Estimates, from a fitted model

Columns: ML-estimated electrical resistivity [μΩ cm]; ML-estimated thermal conductivity [W/(m K)]; ML-estimated modulus of compression [GPa]; ML-estimated Debye characteristic temperature [kelvins]
Pd<sub>4</sub>Al<sub>4</sub>Yb<sub>3</sub> 32.4 25 102 242
YB2Pd2Cd 40.3 21 146 339
NdSiPd<sub>3</sub> 65 13 120 252
hexagonal FeGe<sub>6</sub>Re<sub>5</sub>Y (space group P6/mmm) 242 3.4 195 372
InAsNiO 321 6.4 84 231
Er2Ge2Ce 160 1.5 71 247
BaSi<sub>3</sub> 100 9 44.8 337
NdPRu2C 86 13 165 372
PrSiB<sub>2</sub>Pt<sub>2</sub> 106 12 194 340
FeAs0.95S0.05 599 3.6 122 421
Os<sub>2</sub>CuAs<sub>2</sub> 168 7.8 170 289
NbFe1.8Ti0.2 102 9 220 445
BaCo2Sn9 71 10 62 220
Hf0.33Nb0.67B2 12.6 80 277 778
VSb0.1Te0.9 346 2.5 57 241
Dy2InPt2 42.0 19 105 215